# A fitted model's guesses (not calculations)

ML-r2SCAN meta-GGA run on Zn2B2O5 (P-1) finished: electronic polarisability = 9 Å³ per formula unit
ML-r2SCAN meta-GGA run on YSc2Se2SO9F3 (P1) finished: electronic polarisability = 23 Å³ per formula unit
ML-r²SCAN and r²SCAN+rVV10 run on tetragonal CdInAlS4 (#82) finished: electronic polarisability = 23 Å³ per formula unit
ML-r²SCAN and r²SCAN+rVV10 run on tetragonal Ag2ZnZrSe4 (#121) finished: electronic polarisability = 33 Å³ per formula unit
ML-HSE06 hybrid DFT run on triclinic Cs2SbTe5 (#2) finished: electronic polarisability = 57 Å³ per formula unit
ML-HSE06 hybrid DFT run on orthorhombic Ca3ZnLu4O10 (#29) finished: electronic polarisability = 26 Å³ per formula unit
ML-HSE06 hybrid DFT run on orthorhombic CaMgV2O7 (#63) finished: electronic polarisability = 15 Å³ per formula unit
ML-HSE06 hybrid DFT run on monoclinic Zn2Pt3O8 (#12) finished: electronic polarisability = 22 Å³ per formula unit
ML-r²SCAN and HSE06 run on LaGaN3 (P-1) finished: electronic polarisability = 11 Å³ per formula unit
ML-r²SCAN+U run on TiNb3O6 (Cmc21) finished: electronic polarisability = 22 Å³ per formula unit
ML-r2SCAN meta-GGA run on monoclinic NaSbSe2 (#15) finished: electronic polarisability = 18 Å³ per formula unit
ML-HSE06 hybrid DFT run on Sc2GaF9 (P-3m1) finished: electronic polarisability = 11 Å³ per formula unit